ML-HSE06 gives radium carbonate in No. 167 a high-frequency dielectric constant of 2.67.